## KNiBr3·2H2O in P2_1/c, #14
ML-HSE06 results
predicted band gap: 4.00 eV

## K0.5Ag0.5NbO3/SrSn0.5Ti0.5O3 (substrate: GdScO3(001))
an ML model of a dielectric-dependent hybrid + SOC results
remark: this method failed a lab check
hole barrier from the first layer into the second: 0.70 eV

## GaOsV6(2 1 0) slab in Pm-3, #200
ML-r2SCAN results
work function: 4.33 eV

## BaTi7Si5 in P3m1
ML-r2SCAN results
phonon-limited resistivity at 300 K: 102 μΩ cm

## MgS/CdSTe (Te content 62.5%) (substrate: InP(001))
ML-HSE06 + SOC results
remark: this method failed a lab check
hole barrier from the first layer into the second: -2.04 eV

## RhSn on Cd2SeTe(001)
ML-r2SCAN results
interface energy: 0.85 J/m²

## Ge(111)/TiNi2Ga interface
ML-r2SCAN with HSE06 band edges results
remark: this method failed a lab check
electron barrier: 0.44 eV

## a-Be0.8Y0.2O1.1/monolayer MoSe2 interface
ML-r2SCAN with hybrid band edges results
remark: a learned potential made the glass; this method failed a lab check
electron barrier: 3.25 eV

## C in P63/mmc, dilute Cr solute
ML-r2SCAN+rVV10 results
heat of solution from its element: 5.00 eV

## Ni6GeO2 in C2/m
ML-r2SCAN+rVV10 results
predicted band gap: 0.00 eV

## amorphous Hf58Nb16Y16Zr10 oxide
ML-r2SCAN with HSE06's shift results
remark: a learned potential made the glass; this method failed a lab check
predicted Tauc gap: 4.50 eV

## Ga2CdI2Br2(1 1 -1) slab in C2/m, #12, from the bulk band edges
ML-r2SCAN+rVV10 results
ionization energy: 5.85 eV